Neural-network predictions.

Within ML-r²SCAN+rVV10, a-Ge–Ba–O (32.7 at.% Ge, 1 at.% Ba and 66.3 at.% O) (remark: a learned potential made the glass) is found to have a tensile modulus of 44.7 GPa.
orthorhombic Co₂Ga(011) (Imma, No. 74) was studied in ML-RPBE, where its E_ads of OH (RPBE) equals -0.07 eV.
Within ML-r²SCAN+rVV10, Rh3BiSe (Cmcm) is found to have a predicted band gap E_g of 0.00 eV.
orthorhombic MnSi₂B₁₂(301) (Pnma, No. 62) was studied in ML-r2SCAN, where its surface energy per unit area equals 2.34 J m-2.